Approximate values: calculated results with some random noise added.

When GeS on PtSTe (remark: this method failed a lab check: barrier for holes) is treated with approximate r2SCAN+rVV10 with HSE06 band edges, the hole barrier from the lower sheet into the upper is about 0.4 eV.
For In on Si's site next to N on Si's site in diamond cubic Si (Fd-3m), approximate HSE06 gives the binding energy (positive if they attract) (between neutral defects) as about 2.1 eV.
We consider As_Ge or As_Si at the Si₀.₅Ge₀.₅/Si(111) interface (1.95 x 10^14 cm^-2) (remark: the alloy is an ordered stand-in), for which the approximate r2SCAN segregation energy (from the interior of Si) is about 0.01 eV.
Applied to the (Ga_Zr–Ti_Zr) defect complex in monoclinic ZrO₂ (#14), approximate HSE06 gives the transition level above valence band (0/-1) as about 0.74 eV.
Density functional theory with approximate PBE0 puts the binding energy (positive if they attract) (Si_Hf(0) + W_Hf(+2) → Si_Hf–W_Hf(+2)) for the (Si_Hf–W_Hf) defect complex in monoclinic HfO₂ at 1.02 eV.
Estimated hole barrier from the lower sheet into the upper for a MoSTe/WSi₂N₄ heterobilayer (remark: this method failed a lab check: barrier for holes) (approximate r2SCAN+rVV10 with HSE06 band edges): -0.98 eV.
Question: For InAs₀.₆₂₅Sb₀.₃₇₅/InAs₀.₈₁₂₅Sb₀.₁₈₇₅ on a (001) GaSb substrate (remark: a layer has next to no gap), what is the electron barrier from the first layer into the second in approximate HSE06+SOC? Answer: -0.2 eV.
Next is C on B's site next to Mg on B's site in BN (F-43m), where approximate HSE06 puts the metastable transition level below conduction band (-1/-2) at about 0.1 eV.
In this work, the work of separation for HgCdTe₂(001) [zincblende (100)] deposited on Ca₄Al₆O₁₃(100) at the approximate r2SCAN+rVV10 level is about 0.76 J/m².
Density functional theory with approximate r2SCAN puts the unrelaxed work of separation for Al on amorphous HfO2 (remark: a learned potential made the glass) at 2.19 J/m².
The approximate r2SCAN with HSE06 band edges value of the hole barrier for a Cd/AlSb(001) Schottky junction (remark: this method failed a lab check: a barrier's change between two contacts on one III–V crystal; this method failed a lab check: a barrier's change between two nitrides or other such compounds on Si or Ge) is 0.36 eV.
We report the approximate HSE06+SOC segregation energy from the bulk for Sn for Ge in plane 1 (site 4, with 2 Ti and 2 Si as neighbours) at a contact of amorphous Ti0.50(Si,Ge)0.50 on Si0.5Ge0.5, wide sample 5 as about -0.3 eV.
If approximate HSE06 is used for the (Cu_Zn–N_O) defect complex in wurtzite ZnO, the resulting metastable transition level below conduction band (+1/0) is 2.0 eV.
For β-Al₁.₅Ga₀.₅O₃/β-Al₁.₂₅Ga₀.₇₅O₃ on a (2̄01) β-Al₁.₅Ga₀.₅O₃ substrate, the electron barrier from the first layer into the second expected from approximate dielectric-dependent hybrid+SOC is -0.17 eV.
With exchange and correlation described by approximate r2SCAN (VASP, relaxed, force limit: 0.01, spin orbit: False), the segregation energy from the bulk for Sb_Si at the a-Ti₀.₅₀Si₀.₅₀/Si contact (plane 2, site 2, 4 Si neighbours, sample 10) is about -0.71 eV.
The binding energy (positive if they attract) (between neutral defects) for the (Be_Ga–C_O) defect complex in β-Ga₂O₃ (#12), according to approximate HSE06, is about 1.27 eV.
Estimated segregation energy (from the interior of Si0.75Ge0.25) for the Si/Si₀.₇₅Ge₀.₂₅(001) heterojunction with H incorporated interstitially at the interface (1.66 x 10^14 cm^-2) (remark: the alloy is an ordered stand-in) (approximate r2SCAN): about -0.08 eV.
Density functional theory with approximate HSE06 puts the binding energy (positive if they attract) (between neutral defects) for the (Hf_Al–Zr_Al) defect complex in alpha-Al₂O₃ at about 1.6 eV.
